Estimates from a network trained on simulations for possibly hypothetical materials (not first-principles results):

With ML-r2SCAN, we obtain for BaHo2MgO5 (space group Pnma, #62) a mh* of 1.90 m₀.
With ML-r²SCAN+U, we obtain for Ge2O5 (space group P212121) a mh* of 11.4 m₀.
Calculations on Rb2Pb2Se3 (space group C2/c, #15) with ML-r2SCAN yield a mh* of 1.01 m₀.
Calculations on CsZnInF6 (space group Imma, #74) with ML-r2SCAN yield a mh* of 1.89 m₀.
With ML-r²SCAN+U, we obtain for Ni2CrO2(AlO3) (space group Pbam, #55) a mh* of 5.5 m₀.
With ML-r2SCAN, we obtain for BaSrPdO3 (space group Imm2, #44) a mh* of 1.97 m₀.
Calculations on Rb4MnBr6 (space group R-3c, #167) with ML-r²SCAN+rVV10 yield a mh* of 12.5 m₀.
Calculations on MnGa35N36 (space group Cm) with ML-r2SCAN yield a mh* of 3.3 m₀.